Calculated results with some random noise added

Calculations on a Zr–Si defect pair (ZrAl–SiAl) in α-Al2O3 [No. 167] with approximate HSE06 (remark: some electrons of Si_Al–Zr_Al(-3) may be the host's own; some electrons of Si_Al–Zr_Al(-4) may be the host's own) yield a transition level above valence band (-3/-4) of 7.13 eV.
With approximate HSE06, we obtain for a Cu–Zr defect pair (Cu_{i}–Zr_{Si}) in low quartz (O2Si) (remark: the host may rearrange around Zr_Si–Cu_i(-1)) a transition level above valence band (+1/-1) of 5.55 eV.
Calculations on Sr on Zr's site next to a vacancy of O in monoclinic ZrO2 [P21/c] with approximate HSE06 (remark: the host may rearrange around Sr_Zr–v_O(+2)) yield a transition level above valence band (+2/0) of 0.08 eV.
Calculations on a C–Al defect pair (CO–AlGa) in monoclinic Ga2O3 with approximate HSE06 (remark: Al_Ga–C_O(+4) has rearranged away from the named sites; Al_Ga–C_O(+2) has rearranged away from the named sites; the host may rearrange around Al_Ga–C_O(+2)) yield a transition level above valence band (+4/+2) of 2.17 eV.